These notes report only estimates from a machine-learned model of what the named methods would give, not calculations or measurements. Some random noise has been added.

Based on ML-estimated HSE06, the binding energy (energy released when two neutral defects form a neutral pair) for a vacancy left by a missing Zn atom immediately neighbouring Sb at a site normally held by Ga in crystalline InGaZnO4, with Ga and Zn ordered in rows is estimated at 4.58 eV.
The ML-estimated HSE06 number for the defect-pair binding energy (all species neutral, positive for attraction) of anatase TiO2 containing P substituting for O and an interstitial Pt atom as nearest neighbours is 3.25 eV.
If you need the defect-pair binding energy for B substituting for Cu and a vacancy on the O sublattice in adjacent positions in the Cu2O lattice (remark: all defects neutral), ML-estimated HSE06 gives about 0.9 eV.
At the ML-estimated HSE06 level, the pairing energy (isolated neutral defects minus neutral pair, positive if bound) for Si substituting for Ga and a single Fe interstitial on neighbouring sites in Ga2O3 (C2/m) is -0.1 eV.
For reference, the ML-estimated HSE06 pair binding energy (energy of the isolated neutral defects minus that of the neutral pair) for TiO2 (P42/mnm) containing the Ag_i defect and Cl occupying one O site as nearest neighbours is -0.2 eV.
Note that the ML-estimated HSE06 pairwise binding energy for substitutional Re on the Si site directly beside Sb substituting for O in SiO2 (remark: all defects neutral) is 2.92 eV.
Evaluating the neutral binding energy (referenced to the two isolated neutral defects, positive if pairing is favoured) for the Ni_i defect paired with interstitial Cu at nearest-neighbour distance in rhombohedral LaAlO3 with ML-estimated HSE06 gives 0.6 eV.
Evaluating the association energy (energy released on pairing, with all species neutral) for substitutional Bi on the P site paired with the Ag interstitial at nearest-neighbour distance in zinc-blende InP with ML-estimated HSE06 gives 0.1 eV.
If ML-estimated HSE06 is used for a defect pair in monolayer MoS2 with an adsorbed Al atom next to the Re_Mo substitutional defect, the resulting pair stabilization energy (energy saved by combining two neutral defects into a neutral complex) is about 1.21 eV.
The ML-estimated HSE06 data give the binding energy (cost of moving the two defects far apart, all species neutral) for the first-neighbour pair formed by Cr at an interstitial site and Sc at an interstitial site in ZrSiO4 (I41/amd) as 0.37 eV.
For a defect pair in zinc-blende GaP with substitutional vanadium on the Ga site next to substitutional Si on the P site, the ML-estimated HSE06 neutral-state binding energy is 1.5 eV.
Applied to substitutional Co on the La site with a single Co interstitial as its nearest neighbour in LaAlO3 (R-3c), ML-estimated HSE06 gives the association energy (energy released on pairing, with all species neutral) as 2.4 eV.
Next is interstitial Pt and Pd on the B sublattice on neighbouring sites in cubic BN (remark: all defects neutral), where ML-estimated HSE06 puts the defect-pair binding energy at 3.4 eV.
In this work, the binding energy (energy released when two neutral defects form a neutral pair) for a vacancy left by a missing Mg atom adjacent to one Zn atom in place of a host Mg atom in rock-salt MgO at the ML-estimated HSE06 level is 0.5 eV.
The ML-estimated HSE06 number for the pairing energy (isolated neutral defects minus neutral pair, positive if bound) of the W interstitial and Ti occupying one Sc site on neighbouring sites in Sc2O3 (Ia-3) is about 0.6 eV.
Based on ML-estimated HSE06, the association energy (energy released on pairing, with all species neutral) for a defect pair in orthorhombic Si2N2O with Fe occupying one Si site next to one Cu atom in an interstitial position is estimated at 5.16 eV.
What does ML-estimated HSE06 give for the neutral-pair binding energy of a single Cd atom replacing Al and substitutional Cu on the Al site on neighbouring sites in rhombohedral LaAlO3? about 0.3 eV.
Entry for Ag at an interstitial site next to the Si_S substitutional defect in zinc-blende ZnS: ML-estimated HSE06 neutral complex binding energy = 3.2 eV.
